Machine-learning estimates, not calculations

[ML-predicted HSE06] MgO (space group Fm-3m), H_i defect immediately neighbouring one Mg atom in an interstitial position: binding energy (positive if they attract) (H_i(-1) + Mg_i(+2) → H_i–Mg_i(+1)) = 2.27 eV
[ML-estimated HSE06] β-Ga2O3 (space group C2/m), Zn substituting for Ga beside Mo substituting for Ga: neutral-state association energy = 2.68 eV
[ML-estimated HSE06] wurtzite GaN (space group P63mc), nearest-neighbor pair of a Be atom at an interstitial site and Ag replacing a Ga atom: binding energy (attraction positive) for Ag_Ga(-1) + Be_i(+2) → Ag_Ga–Be_i(+1) = 1.91 eV
[ML-predicted HSE06] bixbyite Sc2O3, extra Cr atom between lattice sites and the V_O defect side by side: binding energy for v_O(+1) + Cr_i(+1) → v_O–Cr_i(+2) = 0.6 eV
[ML-HSE06] wurtzite BeO, Cd on the Be sublattice directly beside the Na-on-Be substitution: neutral binding energy = 1.02 eV
[ML-HSE06] α-quartz SiO2, single Na interstitial paired with Na substituting for Si at nearest-neighbour distance: neutral complex dissociation energy = 7.75 eV
[ML-predicted HSE06] cubic ZnS, H interstitial adjacent to the Ni_i defect: E_B (neutral) = 0.82 eV
[surrogate HSE06] 3C-SiC, Sc_C-Cl_i complex: reaction energy gain for Sc_C(+2) + Cl_i(+1) → Sc_C–Cl_i(+3) = 0.48 eV